| formula | functional | remark | result |
|---|---|---|---|
| amorphous Ge11Te89 | an ML model of a learned potential | - | mass density ρm 5.60 g/cm3 |
| a-La–Te–Sc–Zr–O–N (12.2 at.% La, 11.8 at.% Te, 9.1 at.% Sc, 6.3 at.% Zr, 45.4 at.% O and 15.1 at.% N) | ML-r²SCAN+rVV10 | a learned potential made the glass | ΔEf -2.58 eV atom⁻¹ |